Surrogate-model predictions

We ran estimated r2SCAN+rVV10 on a film of B1 NdS(100) on tetragonal ZrSiSe(001) and found that its work of separation is 0.74 J/m².

We ran estimated r2SCAN+rVV10 on Fm-3m Ir2P(100) on Cmcm TiSi2(001) and found that its work of separation is 5.24 J/m².

We ran estimated r2SCAN+rVV10 on Pm-3m Sr3BiN(110) on Ia-3 Dy2O3(110) and found that its work of separation is 1.06 J/m².

We ran estimated r2SCAN+rVV10 on a film of orthorhombic YCuS2(100) on orthorhombic In4Se3(010) and found that its work of separation is 0.49 J/m².

We ran estimated r2SCAN+rVV10 on a film of CoAl(110) on Nb2O5(111) (remark: this method failed a lab check: a work of adhesion's change between two substrates) and found that its work of separation is 1.35 J/m².

When a film of B2 TmTl(111) on cubic ScSe(100) is calculated with estimated r2SCAN+rVV10, the work of separation is 1.2 J/m².

We ran estimated r2SCAN+rVV10 on a film of Co2Si-type Ni2Ge(001) on α-Ga(111) and found that its work of separation is 3.26 J/m².

When a film of cubic CoSi2(111) on α-CaF2(111) is calculated with estimated r2SCAN+rVV10 (remark: this method failed a lab check: work of separation), the work of separation is 0.62 J/m².

We ran estimated r2SCAN+rVV10 on a film of cubic LaPb3(100) on low-temperature CrI3(0001) (remark: this method failed a lab check: work of separation) and found that its work of separation is 0.72 J/m².

When a film of D019 Ti3Al(20-21) on tetragonal FePt(001) is calculated with estimated r2SCAN+rVV10, the work of separation is 5.74 J/m².

When a film of ε-GaSe(0001) on rhombohedral RbTbSe2(10-11) is calculated with estimated r2SCAN+rVV10, the work of separation is 0.19 J/m².

When a film of TaN(10-10) (P-6m2) on hexagonal YSi2(10-10) is calculated with estimated r2SCAN+rVV10, the work of separation is 1.49 J/m².

We ran estimated r2SCAN+rVV10 on Fm-3m DyH2(110) on P63/mmc Ho(10-10) and found that its work of separation is 1.64 J/m².

When a film of L12 NbRh3(100) on orthorhombic Ba2In2O5(100) is calculated with estimated r2SCAN+rVV10 (remark: this method failed a lab check: work of separation), the work of separation is 2.66 J/m².

We ran estimated r2SCAN+rVV10 on a film of monoclinic Ga2O3(100) on hexagonal InGaO3(11-20) and found that its work of separation is 0.99 J/m².

When a film of Ag(111) on GaPO4(01−12) is calculated with estimated r2SCAN+rVV10 (remark: this method failed a lab check: a work of adhesion's change between two substrates), the work of separation is 0.39 J/m².

When a film of orthorhombic Au2O3(010) on anosovite-type Ta3N5(001) is calculated with estimated r2SCAN+rVV10, the work of separation is 3.49 J/m².

We ran estimated r2SCAN+rVV10 on a film of tetragonal TiGa3(112) on bct In(110) and found that its work of separation is 1.48 J/m².

When a film of L12 TmIn3(110) on tetragonal SnO(001) is calculated with estimated r2SCAN+rVV10 (remark: this method failed a lab check: work of separation), the work of separation is 0.74 J/m².

When a film of hexagonal MoP(10-10) on cubic LaZn(100) is calculated with estimated r2SCAN+rVV10, the work of separation is 3.25 J/m².

When I4/mcm Mo5Si3(101) on R-3c IrF3(01-12) is calculated with estimated r2SCAN+rVV10 (remark: this method failed a lab check: work of separation), the work of separation is 2.93 J/m².

When a film of Co(0001) on LiTaO3(11−20) is calculated with estimated r2SCAN+rVV10 (remark: this method failed a lab check: a work of adhesion's change between two substrates), the work of separation is 1.55 J/m².

We ran estimated r2SCAN+rVV10 on a film of cubic Fe(100) on monoclinic NdSe2(100) (remark: this method failed a lab check: work of separation) and found that its work of separation is 1.89 J/m².

When Pt(001) on NbSi2(0001) (C40 structure) is calculated with estimated r2SCAN+rVV10 (remark: this method has passed no lab check, and failed one on pairs that react), the work of separation is 5.02 J/m².